Predictions of a model fitted to DFT (not first-principles results):

formula; theory; remark; valence offset (film less substrate) [eV]
Fm-3m Rb2S(110) on Pmmm KAuO2(011); ML-r2SCAN+rVV10 with HSE06 band edges; -; 0.92
Cmcm CaPtO3(001) on R-3 Ba2BiSbO6(11-20); ML-r2SCAN+rVV10 with HSE06 band edges; -; -0.44
SiO2(100) (P41212)/rhombohedral NaErS2(10-14) junction; ML-r2SCAN+rVV10 with HSE06 band edges; 4f levels left out; -2.52
tetragonal HfO2(101)/hexagonal WTe2(0001) junction; ML-r2SCAN+rVV10 with HSE06 band edges; -; -3.03
rhombohedral AlF3(10-14)/orthorhombic BaTiO3(100) junction, fit 2; ML-r2SCAN+rVV10 with HSE06 band edges; -; -4.06
orthorhombic MgSiN2(010)/tetragonal SnO2(100) junction; ML-r2SCAN+rVV10 with HSE06 band edges; -; 1.24
rhombohedral BaNiF6(10-10)/orthorhombic BiGaO3(010) junction, fit 3; ML-r2SCAN+rVV10 with HSE06 band edges; -; -3.23
cubic Cu2O(110)/orthorhombic BaPbO3(001) junction; ML-r2SCAN+rVV10 with HSE06 band edges; -; 0.48
orthorhombic InS(010)/SiO2(100) (I-42d) junction; ML-r2SCAN+rVV10 with HSE06 band edges; -; 3.40
P-1 Ca2V2O7(101) on R-3c AlF3(01-12); ML-r2SCAN+rVV10 with HSE06 band edges; -; 3.38
orthorhombic Ag2SiO3(001)/tetragonal InGaAs2(112) [zincblende (110)] junction; ML-r2SCAN+rVV10 with HSE06 band edges; -; -1.29
cubic MgSe(100)/cubic Co3O4(110) junction, fit 2; ML-r2SCAN+rVV10 with HSE06 band edges; -; 0.84
cubic KH(100)/orthorhombic Zn2SnO4(001) [spinel (100)] junction; ML-r2SCAN+rVV10 with HSE06 band edges; -; 0.21
cubic Li2S(110)/cubic InP(110) junction; ML-r2SCAN+rVV10 with HSE06 band edges; -; -1.59
hexagonal MoS2(0001)/tetragonal AgInS2(110) junction; ML-r2SCAN+rVV10 with HSE06 band edges; -; 0.50
orthorhombic Sr3SiO(100)/rhombohedral CuFeO2(01-12) junction; ML-r2SCAN+rVV10 with HSE06 band edges; -; 1.28